double-layer InSiS3; ML-r2SCAN+rVV10 (remark: this method failed a lab check); W_sep: 0.242 J/m²
SiTe2(0001) on a Ca2SnO4(101) substrate; ML-r2SCAN+rVV10 with HSE06 band edges (remark: this method failed a lab check); Schottky barrier Φn: 2.67 eV